# Values estimated by a neural network for materials that may not exist

Pnma YCuS2(101) on P-1 HfZrO4(001) [baddeleyite (001)] / ML-r2SCAN+rVV10 (remark: this method failed a lab check) / interfacial work of separation 1.09 J m⁻²
P63/mmc BN(0001) on P43212 ZnP2(001) / ML-r2SCAN+rVV10 (remark: this method failed a lab check) / interfacial work of separation 0.33 J m⁻²
P6/mmm YSi2(10-11) on Fm-3m TaN(100) / ML-r2SCAN+rVV10 (remark: this method failed a lab check) / interfacial work of separation 1.65 J m⁻²
F-43m BAs(110) on I-42d CuGaS2(110) / ML-r2SCAN+rVV10 (remark: this method failed a lab check) / interfacial work of separation 1.03 J m⁻²
Fm-3m Pd(111) on P4/mmm Ca3BN3(110) / ML-r2SCAN+rVV10 (remark: this method failed a lab check) / interfacial work of separation 1.80 J m⁻²
P-3m1 SiTe2(01-11) on P63/mmc Ti(10-10) / ML-r2SCAN+rVV10 (remark: this method failed a lab check) / interfacial work of separation 3.42 J m⁻²
I-42m Cu2CdSiTe4(001) on Fm-3m ZrO2(110) / ML-r2SCAN+rVV10 (remark: this method failed a lab check) / interfacial work of separation 0.73 J m⁻²
Fm-3m NiSi2(110) on Pmc21 AlInN2(010) [wurtzite (10-10)] / ML-r2SCAN+rVV10 (remark: this method failed a lab check) / interfacial work of separation 2.17 J m⁻²
R-3m RbLaS2(0001) on P63/mmc MoTe2(0001) / ML-r2SCAN+rVV10 (remark: this method failed a lab check) / interfacial work of separation 0.18 J m⁻²
P-3m1 Sb2Te(0001) on C2/c VS4(11-1) / ML-r2SCAN+rVV10 (remark: this method failed a lab check) / interfacial work of separation 0.25 J m⁻²
P42/mnm TaO2(110) on R-3m Ca2Pt3O8(0001) / ML-r2SCAN+rVV10 (remark: this method failed a lab check) / interfacial work of separation 1.62 J m⁻²
P-3m1 HfS2(0001) on F-43m ZnSe(110) / ML-r2SCAN+rVV10 (remark: this method failed a lab check) / interfacial work of separation 0.22 J m⁻²
P4/nmm ZrSiSe(001) on I-4 Cu2ZnSnSe4(100) / ML-r2SCAN+rVV10 (remark: this method failed a lab check) / interfacial work of separation 0.20 J m⁻²
R-3m BaSiF6(10-10) on R-3c Al2O3(01-12) / ML-r2SCAN+rVV10 (remark: this method failed a lab check) / interfacial work of separation 0.77 J m⁻²
R-3c MgCO3(10-14) on C2/c SrSiO3(10-1) / ML-r2SCAN+rVV10 (remark: this method failed a lab check) / interfacial work of separation 0.80 J m⁻²
P6/mmm LaGa2(0001) on R-3m Bi(0001), fit 2 / ML-r2SCAN+rVV10 (remark: this method failed a lab check) / interfacial work of separation 1.61 J m⁻²